crystal & symmetry & system & method & remark & result \\
\hline
zirconium tantalum manganese antimonide (Zr$_5$Ta$_2$Mn$_5$Sb$_6$) & P4$_3$32 & (100) slab & ML-r²SCAN & - & surface energy σ 1.4 J/m2 \\
Zn2AlO2N & Cmc21 & In on Zn's site & ML-HSE06 & further charges may be stable & (+/0) charge transition level above the VBM 3.3 eV \\